# Output of a DFT surrogate for known or invented materials (not first-principles results)

Crystal	Symmetry	System	Functional	Remark	Formation energy with Fermi level in mid gap [eV]
Y₂Hf₂O₅Se₂	I4/mmm	Mg replacing Y (MgY), growth conditions giving the lowest defect formation energy	ML-r²SCAN with HSE06 band edges	further charges may be stable	0.45
ZrNBr	R-3m	O on N's site, in the growth that favours it most	ML-r²SCAN+rVV10 with HSE06 band edges	further charges may be stable	-1.11